Surrogate-model predictions

Q: What does ML-estimated r2SCAN+rVV10 give for P42/mnm MoO2(100) on R-3 Pd20Te7(11-20)?
A: The work of separation (WoS) is 0.85 J m-2.